Estimated by a model fitted to DFT

crystal	system	theory	binding energy E_b (> 0 is attractive) for Ba(Hf)^× + Fe(Hf)^• -> (Ba(Hf)–Fe(Hf))^• [eV]
monoclinic HfO2	nearest-neighbor Fe(Hf)–Ba(Hf) pair	ML-estimated HSE06	1